{"compound": "WAg2O4", "space_group": "P-1, No. 2", "method": "ML-DFT-r2SCAN", "conduction-band effective mass [m₀]": 1.12}
{"compound": "Nd4MgCuIr2O12", "space_group": "I-4", "method": "ML-DFT-r2SCAN", "conduction-band effective mass [m₀]": 5.5}
{"compound": "VMg6CaO8", "space_group": "P4/mmm, No. 123", "method": "ML-r²SCAN+U", "conduction-band effective mass [m₀]": 0.38}
{"compound": "C7H3Br2NO", "space_group": "P-1, No. 2", "method": "ML-r²SCAN+rVV10", "conduction-band effective mass [m₀]": 4.8}